# Approximate values from a learned model for materials that may not exist (not simulated directly)

compound & symmetry & case & method & remark & result \\
\hline
C$_6$H$_4$BrGdNO$_2$ & C2/c, no. 15 & - & ML-HSE06 & - & predicted band gap 3.84 eV \\
silver tantalate (AgTaO$_3$) & R$\bar{3}$c, no. 167 & - & ML-r2SCANh & without LO-TO splitting & highest zone-center phonon 916 cm-1 \\
Y$_2$O$_3$-SiO$_2$-SrO-TiO$_2$ glass (molar ratio 37.9:31.7:24.8:5.5) & - & - & an ML model of a learned potential & - & density 4.41 g/cm³ \\
tungsten carbide/Cd$_2$SeTe (110) Schottky contact & - & - & ML-r2SCAN with HSE06 band edges & this method failed a lab check & electron barrier -0.31 eV \\
alumina–AuTi interface, interfacial oxygen 4.5 nm⁻² & - & - & ML-r2SCAN & a learned potential made the glass; this method failed a lab check & effective work function 4.33 eV \\
Si$_{0.42}$N$_{0.35}$H$_{0.23}$ glass (mass density 2.385 g cm⁻³) & - & - & ML-r2SCAN+rVV10 & a learned potential made the glass & formation energy -0.60 eV/atom \\
Ca$_{0.5}$Ba$_{0.5}$TiO$_3$/calcium stannate heterojunction, (001) orientation, at the in-plane lattice constant of PbHf$_{0.25}$Sn$_{0.75}$O$_3$ & - & - & an ML model of a dielectric-dependent hybrid with spin–orbit coupling & this method failed a lab check & electron barrier from the first layer into the second 0.25 eV \\
silver indium sulfide (AgInS$_2$) & I$\bar{4}$2d, no. 122 & neutral $\mathrm{V_{In}}$ center, In-rich & ML-r2SCAN & - & formation energy 4.65 eV \\
CaMgIr2Ge2 & P-3m1 & (10-12) surface & ML-RPBE & - & adsorption energy of O by RPBE -0.53 eV \\
Zn$_4$MoPt & P4/mmm, no. 123 & - & ML-r2SCAN & - & bulk modulus 147 GPa \\
lithium yttrium molybdate (LiYMo$_2$O$_8$) & P$\bar{1}$, no. 2 & - & ML-r2SCAN & - & electron effective mass 7.2 m_e \\
hexagonal niobium nitride (10$\bar{1}$0) with a tetragonal Ca$_4$As$_2$O (001) overlayer & - & - & ML-r2SCAN+rVV10 & this method failed a lab check & work of separation 1.02 J/m² \\